The following values are all machine-learning estimates of the named functional's results, rather than calculations or measurements. Some random noise has been added.

ML-r2SCAN dopant segregation energy for the Ti interstitial at the interface of Mo3Si (A15) on Si(111) (remark: an idealized interface): -1.7 eV.
In the case of the Cr/SiGe(001) heterointerface hosting the Ti interstitial (remark: an idealized interface), the bulk-to-interface transfer energy (dopant energy at the best interface site minus that in the semiconductor) from ML-r2SCAN is -2.3 eV.
The predicted interface segregation energy (lowest-energy interface site minus semiconductor bulk site) for an interstitial Pt atom at an interface site in the TiGe2 (C54)/SiGe(001) stack (remark: an idealized interface), using ML-r2SCAN, is -2.1 eV.
Property: segregation energy (negative when the best interface site is more stable than a site inside the semiconductor); system: Sn substituting for Si placed at the La5Si3-on-Si(001) interface (remark: an idealized interface); ML-r2SCAN value: -0.5 eV.
Note on one Si atom in place of a host Ge atom at the interface of LaGe on Ge(110) (remark: an idealized interface): bulk-to-interface transfer energy (dopant energy at the best interface site minus that in the semiconductor) with ML-r2SCAN is 0.1 eV.
The ML-r2SCAN value of the best-site segregation energy for Li on Ge(111) with the Cr_i defect at the interface (remark: an idealized interface) is -1.48 eV.
For Cd on Ge(001) with Te substituting for Ge at the interface (remark: an idealized interface), the ML-r2SCAN dopant segregation energy (best interface site relative to the semiconductor interior, negative if the interface is preferred) is -1.90 eV.
Next is one vanadium atom in an interstitial position at the boundary between SiGe(001) and a film of Sc3Si5 (remark: an idealized interface), where ML-r2SCAN puts the segregation energy (dopant energy at the best interface site minus that inside the semiconductor) at -1.9 eV.
Property: interfacial dopant segregation energy; system: the P-on-Si substitution at the interface of SiGe(110) with an overlayer of Ti5Ge3 (remark: an idealized interface); ML-r2SCAN value: about -1.59 eV.
Evaluating the segregation energy (best interface site versus semiconductor bulk, negative values favour pile-up) for Nb at an interstitial site at the interface between Nb and Si(001) (remark: an idealized interface) with ML-r2SCAN gives -3.05 eV.
The ML-r2SCAN result for the solute segregation energy (energy with the dopant at its preferred interface site less that with it in the semiconductor) of a single As atom replacing Ge at the interface between Au and Ge(111) (remark: an idealized interface) is -1.2 eV.
For reference, the ML-r2SCAN dopant segregation energy (positive if the dopant prefers the semiconductor interior to every interface site) for the H_i defect at the interface of Sr (fcc) on Si(001) (remark: an idealized interface) is -1.7 eV.
Turning to substitutional In placed at the V3Sn-on-Si(111) interface (remark: an idealized interface), the ML-r2SCAN best-site segregation energy amounts to -1.2 eV.
Next is one Au atom in an interstitial position at the junction of amorphous La2O3 and Si(001) (remark: an idealized interface; a learned potential made the glass), where ML-r2SCAN puts the segregation energy (final minus initial energy as the dopant leaves the semiconductor interior for the best interface site) at -0.57 eV.
The dopant segregation energy (best interface site relative to the semiconductor interior, negative if the interface is preferred) obtained with ML-r2SCAN for Sn on the Si sublattice sitting between the RhSi film and the SiGe(001) surface (remark: an idealized interface) is -0.13 eV.
The minimum segregation energy (interface minus semiconductor interior, at the most favourable site) that ML-r2SCAN assigns to the Mn interstitial in the interfacial region of HfGe2 (C49)/Si(110) (remark: an idealized interface) is -1.8 eV.
Within the ML-r2SCAN approximation, the segregation energy for the B-on-Si substitution at the interface of RhSn2 on Si(001) (remark: an idealized interface) takes the value -0.6 eV.
